Estimated by a model fitted to DFT

Compound, Functional, Remark, Ideal work of separation [J/m²]
Pm-3m RbGeI3(100) on Pm-3m KMgH3(110), estimated r2SCAN+rVV10, -, 0.56
cubic Co2MnSi (111) grown on B2 PrMg (110), estimated r2SCAN+rVV10, -, 3.22
cubic ScPt (110) grown on tetragonal AlInAs2 (100) [zincblende (110)], estimated r2SCAN+rVV10, this method failed a lab check: work of separation, 1.92
trigonal AlPO4 (10-10) grown on hexagonal BaNiO3 (10-10), estimated r2SCAN+rVV10, -, 0.97